Estimated by a model fitted to DFT

Formula & Theory & Work of separation per unit area [J m-2] \\
\hline
Cu$_{2}$ZnSnS$_{4}$(001) on top of BeTe(100) & ML-r²SCAN+rVV10 & 1.84 \\
AlTi$_{4}$N$_{3}$(0001) on top of Ru(10$\bar{1}$0) & ML-r²SCAN+rVV10 & 6.18 \\